# Output of a DFT surrogate for real and hypothetical materials

With ML-r²SCAN+rVV10, we obtain for the (101) facet of radium lead oxide (Ra$_{2}$PbO$_{4}$) in No. 139 a surface energy per unit area of 0.91 J m⁻².
Calculations on the (0001) facet of potassium scandium sulfide (K$_{2}$Sc$_{6}$S$_{9}$) in No. 162 with ML-DFT-r2SCAN yield a surface energy per unit area of 0.36 J m⁻².
Calculations on the (101) facet of gold gallium selenide (AuGa$_{2}$Se$_{4}$) in No. 111 with ML-r²SCAN+rVV10 yield a surface energy per unit area of 0.39 J m⁻².
With ML-DFT-r2SCAN, we obtain for the (116) facet of zinc lead oxide (Zn$_{2}$PbO$_{3}$) in No. 131 a surface energy per unit area of 0.60 J m⁻².